Ca₂MnTeO₆ [P2₁/c, #14] by ML-r²SCAN+U -> distance to the next valence band of its spin 0.023 eV
YZrAlGaNi₈ [P4/mmm, #123] by ML-DFT (r2SCAN) -> sunlight absorbed by an opaque piece 39.0 %
V₆MoIr [Amm2, #38] by ML-DFT (r2SCAN) -> interband ε2 (2 eV) 29.2
YTe₃Zn₄ [Fdd2, #43] by ML-DFT (r2SCAN) (remark: probably metallic, and in good metals electrons carry most of the heat) -> minimum lattice thermal conductivity 0.478 W/(m K)
Sc₄ZnN₃ [P6₃/mmc, #194] by ML-DFT (r2SCAN) -> transverse sound speed 4.37 km/s
(001)-oriented Rh₂(O₂)F₂ surface [C2/m, #12], from the bulk band edges by ML-hybrid DFT (HSE06) -> electron affinity 5.44 eV
Rb₃Tl₂I₅ [C2/m, #12] by ML-r²SCAN+rVV10 shifted to the HSE06 gap -> estimated onset above band gap 0.090 eV
SrNiC [Cm, #8] by ML-DFT (r2SCAN) -> log moment slope with log volume 1.90
K₂USiN₂O₁₂ [P4mm, #99] by ML-r²SCAN shifted to the HSE06 gap -> Abbe number 34.9
Ti₂RuNiBi₂ [I4̄2d, #122], T/K = 300 by ML-DFT (r2SCAN) -> lattice thermal diffusivity 4.6 mm²/s
V4As2CrN [P-3m1] by ML-DFT (r2SCAN) -> permittivity at 633 nm (ε1) 1.7
MnPt₅O₈ [F4̄3m, #216] by ML-r²SCAN+U shifted to the HSE06 gap -> estimated onset above band gap 0.119 eV
Ta₃PdGe₂ [Pmc2₁, #26] by ML-DFT (r2SCAN) -> cohesive energy with spin-orbit coupling 6.08 eV/atom
Ti6CuZn5 [Cmmm] by ML-DFT (r2SCAN) (remark: probably metallic, and in good metals electrons carry most of the heat) -> minimum lattice thermal conductivity 1.06 W/(m K)
Y₂NiGeTe₃As [P2₁/c, #14] by ML-r²SCAN+rVV10 -> interband ε2 (0.75 eV) 16.7
MgPbLa2Ga2O8 [P21] by ML-hybrid DFT (HSE06) -> estimated least direct gap 4.65 eV